1. a-Al$_{2}$O$_{3}$ covered by crystalline Ni$_{3}$Ir: ML-DFT (r2SCAN) (remark: a learned potential made the glass) unrelaxed W$_{sep}$ 1.37 J/m^2
2. a-HfO$_{2}$ covered by crystalline Sb$_{3}$AlC$_{4}$: ML-DFT (r2SCAN) (remark: a learned potential made the glass) unrelaxed W$_{sep}$ 1.51 J/m^2
3. a-ZrO$_{2}$ covered by crystalline WN, with 4.5 interfacial O atoms per nm²: ML-DFT (r2SCAN) (remark: a learned potential made the glass) unrelaxed W$_{sep}$ 4.22 J/m^2
4. a-HfO$_{2}$ covered by CdW, with 2 interfacial O atoms per nm²: ML-DFT (r2SCAN) (remark: a learned potential made the glass) unrelaxed W$_{sep}$ 1.88 J/m^2
5. a-HfO$_{2}$ covered by CoV, with 2 interfacial O atoms per nm²: ML-DFT (r2SCAN) (remark: a learned potential made the glass) unrelaxed W$_{sep}$ 3.13 J/m^2
6. a-HfO$_{2}$ covered by AuPt: ML-DFT (r2SCAN) (remark: a learned potential made the glass) unrelaxed W$_{sep}$ 1.02 J/m^2
7. a-Al$_{2}$O$_{3}$ covered by crystalline NbZr: ML-DFT (r2SCAN) (remark: a learned potential made the glass) unrelaxed W$_{sep}$ 3.66 J/m^2
8. a-SiO$_{2}$ covered by MoZr: ML-DFT (r2SCAN) (remark: a learned potential made the glass) unrelaxed W$_{sep}$ 2.63 J/m^2
9. a-SiO$_{2}$ covered by GaRu: ML-DFT (r2SCAN) (remark: a learned potential made the glass) unrelaxed W$_{sep}$ 0.17 J/m^2
10. a-Al$_{2}$O$_{3}$ covered by MnPt, with 7 interfacial O atoms per nm²: ML-DFT (r2SCAN) (remark: a learned potential made the glass) unrelaxed W$_{sep}$ 2.27 J/m^2
11. crystalline Ti3AlN4 on amorphous Al2O3 with 7 O/nm² between them: ML-DFT (r2SCAN) (remark: a learned potential made the glass) unrelaxed W$_{sep}$ 4.42 J/m^2
12. a-HfO$_{2}$ covered by crystalline HfReN$_{2}$, with 2 interfacial O atoms per nm²: ML-DFT (r2SCAN) (remark: a learned potential made the glass) unrelaxed W$_{sep}$ 3.63 J/m^2
13. a-Al$_{2}$O$_{3}$ covered by crystalline Mo$_{3}$Os: ML-DFT (r2SCAN) (remark: a learned potential made the glass) unrelaxed W$_{sep}$ 2.40 J/m^2
14. a-HfSiO$_{4}$ covered by crystalline NiTi: ML-DFT (r2SCAN) (remark: a learned potential made the glass) unrelaxed W$_{sep}$ 2.88 J/m^2
15. a-ZrO$_{2}$ covered by Lu$_{3}$Fe: ML-DFT (r2SCAN) (remark: a learned potential made the glass) unrelaxed W$_{sep}$ 4.37 J/m^2
16. a-Al$_{2}$O$_{3}$ covered by Hf$_{3}$Re: ML-DFT (r2SCAN) (remark: a learned potential made the glass) unrelaxed W$_{sep}$ 3.59 J/m^2
17. a-ZrO$_{2}$ covered by AlHf, with 2 interfacial O atoms per nm²: ML-DFT (r2SCAN) (remark: a learned potential made the glass) unrelaxed W$_{sep}$ 3.58 J/m^2
18. a-Al$_{2}$O$_{3}$ covered by largely disordered MgMo: ML-DFT (r2SCAN) (remark: a learned potential made the glass) unrelaxed W$_{sep}$ 2.56 J/m^2
19. crystalline TaVN2 on amorphous ZrO2: ML-DFT (r2SCAN) (remark: a learned potential made the glass) unrelaxed W$_{sep}$ 2.52 J/m^2
20. TaNb on amorphous Al2O3: ML-DFT (r2SCAN) (remark: a learned potential made the glass) unrelaxed W$_{sep}$ 2.99 J/m^2
21. a-Al$_{2}$O$_{3}$ covered by crystalline Nb$_{3}$YC$_{4}$, with 2 interfacial O atoms per nm²: ML-DFT (r2SCAN) (remark: a learned potential made the glass) unrelaxed W$_{sep}$ 2.95 J/m^2
22. a-HfO$_{2}$ covered by crystalline Ni$_{3}$TiC$_{4}$, with 4.5 interfacial O atoms per nm²: ML-DFT (r2SCAN) (remark: a learned potential made the glass) unrelaxed W$_{sep}$ 3.31 J/m^2
23. Bi3Pt on amorphous HfSiO4: ML-DFT (r2SCAN) (remark: a learned potential made the glass) unrelaxed W$_{sep}$ 0.14 J/m^2
24. a-ZrO$_{2}$ covered by RuMo: ML-DFT (r2SCAN) (remark: a learned potential made the glass) unrelaxed W$_{sep}$ 2.72 J/m^2